Learned estimates of DFT results.

Within ML-r²SCAN, a TiPdGe contact on Ge(100) is found to have an interface energy of 0.97 J/m².